(112̄6)-oriented Zn₃O₃Se surface (#148)
functional: ML-r2SCAN
surface energy per unit area: 0.5 J m⁻²